| compound | symmetry | case | theory | result |
|---|---|---|---|---|
| Zn<sub>5</sub>Sb<sub>2</sub>CO<sub>8</sub> | Amm2 | - | ML-r2SCAN+U | formation enthalpy -1.4 eV atom⁻¹ |
| BaTiO<sub>3</sub>(010) (Amm2)/IrP<sub>3</sub>(110) (Im-3), lattice match 2 | - | - | ML-r2SCAN+rVV10 with HSE06 band edges | VBO (BaTiO<sub>3</sub> relative to IrP<sub>3</sub>) -3.6 eV |
| Fe(BF4)2 | C2/m | B migration by the vacancy mechanism, charge: 2, path: the easiest | ML-r2SCAN+U on a learned potential's paths | E<sub>m</sub> 1.6 eV |
| Mg<sub>2</sub>Ti<sub>2</sub>Ru | I4/mmm | - | ML-r2SCAN | formation enthalpy -0.3 eV atom⁻¹ |